Surrogate-model predictions

Within ML-estimated r2SCAN+rVV10, Ni (111) grown on Pd13Te3 (100) is found to have a work of separation (WoS) of 3.2 J/m2. BaAg5 (10-10) grown on MgGeAs2 (001) was studied in ML-estimated r2SCAN+rVV10 (remark: this method failed a lab check: work of separation), where its work of separation (WoS) equals 1.6 J/m2. TaSb2 (10-1) grown on W5Si3 (110) was studied in ML-estimated r2SCAN+rVV10, where its work of separation (WoS) equals 2 J/m2. MoO3 (100) grown on KCl (110) was studied in ML-estimated r2SCAN+rVV10, where its work of separation (WoS) equals 0.2 J/m2. Within ML-estimated r2SCAN+rVV10, Ti2InN (0001) grown on InS (010) (remark: this method failed a lab check: work of separation) is found to have a work of separation (WoS) of 4 J/m2. Within ML-estimated r2SCAN+rVV10, SrNbO3 (100) grown on CdTe (110) (remark: this method failed a lab check: work of separation) is found to have a work of separation (WoS) of 1.1 J/m2. Within ML-estimated r2SCAN+rVV10, GaF3 (01-12) grown on BeS (110) is found to have a work of separation (WoS) of 0.9 J/m2. Within ML-estimated r2SCAN+rVV10, Sr2Ru3O10 (100) grown on Cr2AlC (10-10) is found to have a work of separation (WoS) of 2.5 J/m2. Within ML-estimated r2SCAN+rVV10, Rh (111) on a TaN-terminated Ta2N (−12−11) substrate (remark: this method has passed no lab check, and failed one on pairs that react) is found to have an interfacial cleavage energy of 5.2 J/m2. Fm-3m Al(110) on Fm-3m Ir(111) was studied in ML-estimated r2SCAN+rVV10, where its work of separation (WoS) equals 4.6 J/m2. Within ML-estimated r2SCAN+rVV10, LaTe (100) grown on TmIn3 (100) is found to have a work of separation (WoS) of 1.6 J/m2. Within ML-estimated r2SCAN+rVV10, TiB2 (0001) grown on PrAlO3 (10-14) (remark: this method failed a lab check: work of separation) is found to have a work of separation (WoS) of 2.5 J/m2. Within ML-estimated r2SCAN+rVV10, TaB2 (10-12) grown on TiO2 (100) [P42/mnm] (remark: this method failed a lab check: work of separation) is found to have a work of separation (WoS) of 1.9 J/m2. NiSb2 (010) grown on Ti (0001) was studied in ML-estimated r2SCAN+rVV10, where its work of separation (WoS) equals 3.1 J/m2. Within ML-estimated r2SCAN+rVV10, VN (100) grown on TiW (100) [bcc (100)] is found to have a work of separation (WoS) of 3.2 J/m2. Within ML-estimated r2SCAN+rVV10, NiSb (10-11) grown on NbPd3 (001) is found to have a work of separation (WoS) of 3.8 J/m2. Nb3Al2C (110) grown on AlInAs2 (100) [zincblende (110)] was studied in ML-estimated r2SCAN+rVV10 (remark: this method failed a lab check: work of separation), where its work of separation (WoS) equals 2.2 J/m2. Within ML-estimated r2SCAN+rVV10, TaGe2 (10-10) grown on α-W (110) is found to have a work of separation (WoS) of 4.1 J/m2. Ti3SiC2 (10-12) grown on MoB (001) was studied in ML-estimated r2SCAN+rVV10, where its work of separation (WoS) equals 4.2 J/m2. Within ML-estimated r2SCAN+rVV10, LaMg3 (111) grown on LiO (0001) (remark: this method failed a lab check: work of separation) is found to have a work of separation (WoS) of 6.3 J/m2. P42/mnm MgSb2O6(100) on P212121 BeO2H2(001) was studied in ML-estimated r2SCAN+rVV10, where its work of separation (WoS) equals 1.6 J/m2. Tm (10-10) grown on VIr3 (111) was studied in ML-estimated r2SCAN+rVV10, where its work of separation (WoS) equals 4.2 J/m2. SnO2 (100) grown on CdAs2O6 (10-10) was studied in ML-estimated r2SCAN+rVV10, where its work of separation (WoS) equals 0.7 J/m2. Within ML-estimated r2SCAN+rVV10, I4/mmm Pa(110) on Ccce AuSn4(001) is found to have a work of separation (WoS) of 2.4 J/m2.